Task: estimate the ML-hybrid DFT (HSE06) result for Gd on Sc's site in Gd16ScAl15O47 (P1) (remark: further charges may be stable).
Answer: (0/+) thermodynamic transition level above the valence band edge 0.10 eV

Q: What does ML-DD-RSH-CAM give for an O-on-N substitution in strontium nitride fluoride (Sr2NF) (Fd-3m) (remark: further charges may be stable)?
A: The (0/+) thermodynamic transition level above the valence band edge is 2.88 eV.